Within ML-r2SCAN and PBEsol+U, CoIn2Se4 (No. 82) is found to have a largest longitudinal d of 3.6 pC/N.